Machine-learning estimates, not calculations

1. wurtzite AlN (space group P6_3mc, No. 186), Fe–Ga defect pair (Fe(Al)–Ga(N)): ML-estimated HSE06 hybrid DFT (remark: shallow levels aren't counted) (+3/+2) CTL above the VBM 1.27 eV
2. zinc-blende ZnS (space group F-43m), Ag on Zn's site next to Mg on Zn's site: estimated HSE06 hybrid DFT binding energy of the complex (energy released on pairing) for EF = Ev + Eg/2 0.06 eV